# Learned estimates of DFT results for possibly hypothetical materials (not first-principles results)

[ML-HSE06] Ba₅BeTa₂₄O₆₆ [P1]: high-frequency dielectric constant = 4.24
[ML-HSE06, on the structure from r2SCAN+U] FeTi₃TaO₁₀ [C2/m]: high-frequency dielectric constant = 5.52
[ML-HSE06] Sr4RhO6 [R-3c]: high-frequency dielectric constant = 4.48
[ML-r2SCAN] C7H11KO9S [P-1]: high-frequency dielectric constant ε∞ (r2SCAN) = 2.61
[ML-HSE06] BaLi3Ti4F24 [P-1]: high-frequency dielectric constant = 2.42
[ML-r2SCAN] NaHgZn₂InTe₅ [P2₁2₁2₁]: high-frequency dielectric constant ε∞ (r2SCAN) = 8.4
[ML-HSE06] NbV₃O₁₀ [P2₁]: high-frequency dielectric constant = 4.84
[ML-r2SCAN] Na₃Ca₃InP₄ [P6₃mc]: high-frequency dielectric constant ε∞ (r2SCAN) = 6.73
[ML-HSE06] Ca₂MoO₅ [C2/m]: high-frequency dielectric constant = 3.03
[ML-r2SCAN and r2SCAN+rVV10] Ba2Ca2Sb3 [C2/m]: high-frequency dielectric constant = 8.2
[ML-r2SCANh] MgNi₃O₄ [Cm]: high-frequency dielectric constant = 4.38
[ML-r2SCAN] Sr₈P₅Br [I4̄]: high-frequency dielectric constant ε∞ (r2SCAN) = 6.71